Rough figures, taken from calculations and perturbed at random.

Method: approximate r2SCAN+rVV10; property: interfacial cleavage energy; structure: the interface between Cu3Au(111) and YB6(111); value: 1.73 J/m².
When the orthorhombic Nb5B6(010)/cubic YP(100) interface is treated with approximate r2SCAN+rVV10, the work of separation (WoS) is about 2.6 J/m².
Approximate r2SCAN+rVV10 | Al(001) on B-ended ScB2(0001) (aluminium diboride structure) | interfacial cleavage energy | about 4.56 J/m²
Method: approximate r2SCAN+rVV10; property: work of separation (WoS); structure: the cubic ScPd3(110)/monoclinic MgV2O6(001) interface (remark: this method failed a lab check: work of separation); value: 0.7 J/m².
With exchange and correlation described by approximate r2SCAN+rVV10, the work of separation (WoS) for the rhombohedral Al2O3(0001)/cubic PbTe(111) interface is 1.5 J/m².
Q: What is the approximate r2SCAN+rVV10 work of separation (WoS) for the orthorhombic Zr2Se(110)/B1 KI(100) interface (remark: this method failed a lab check: work of separation)? A: about 0.0 J/m².
Approximate r2SCAN+rVV10 puts the work of separation (WoS) for the AlB2-type YbSi2(11-21)/tetragonal Ta2B(101) interface at about 3.7 J/m².
The interfacial cleavage energy that approximate r2SCAN+rVV10 assigns to Os(0001) on TaN(10−10) (tungsten carbide structure) is about 2.65 J/m².
The approximate r2SCAN+rVV10 functional places the work of separation (WoS) for the rhombohedral KLaS2(10-14)/cubic AlAs(110) interface at about 0.98 J/m².
